Estimated by a model fitted to DFT

Calculations on Nowotny–Juza LiZnP(110) covered by orthorhombic Ba2In2O5(100) with ML-r2SCAN+rVV10 yield an ideal work of separation (W_sep) of 1.85 J/m^2.
With ML-r2SCAN+rVV10, we obtain for I4/mcm Ta2Ni(110) on Pm-3n Nb3Sn(111) an ideal work of separation (W_sep) of 4.54 J/m^2.
With ML-r2SCAN+rVV10, we obtain for the Hf(0001)/HfSi2(101) interface (remark: this method has passed no lab check, and failed one on pairs that react) a separation work of 3.84 J/m^2.
With ML-r2SCAN+rVV10, we obtain for cubic Si(110) covered by rhombohedral Bi3Se4(0001) (remark: this method failed a lab check: work of separation) an ideal work of separation (W_sep) of 1.65 J/m^2.
With ML-r2SCAN+rVV10, we obtain for TaN(10-10) [P-6m2] covered by rhombohedral Bi4Se3(0001) an ideal work of separation (W_sep) of 0.53 J/m^2.
Calculations on R-3 ZnSnF6(01-12) on C2/c V2Se9(110) with ML-r2SCAN+rVV10 yield an ideal work of separation (W_sep) of 0.23 J/m^2.
Calculations on orthorhombic CsS(011) covered by monoclinic HfZrO4(102) [ferroelectric hafnia (210)] with ML-r2SCAN+rVV10 yield an ideal work of separation (W_sep) of 1.02 J/m^2.
With ML-r2SCAN+rVV10, we obtain for orthorhombic perovskite GdGaO3(001) covered by rutile-type IrO2(100) (remark: this method failed a lab check: work of separation) an ideal work of separation (W_sep) of 3.48 J/m^2.
With ML-r2SCAN+rVV10, we obtain for hexagonal BeO(0001)B covered by hexagonal Nb2GaC(0001) (remark: this method failed a lab check: work of separation) an ideal work of separation (W_sep) of 2.25 J/m^2.
Calculations on Re(0001) on SrMoO3(110) (cubic perovskite structure) with ML-r2SCAN+rVV10 (remark: this method has passed no lab check, and failed one on pairs that react) yield a separation work of 2.49 J/m^2.
Calculations on cubic Li2AgSb(110) covered by cubic PbTe(100) with ML-r2SCAN+rVV10 yield an ideal work of separation (W_sep) of 0.69 J/m^2.
With ML-r2SCAN+rVV10, we obtain for hexagonal CuS(0001) covered by tetragonal TiAl(001) an ideal work of separation (W_sep) of 5.17 J/m^2.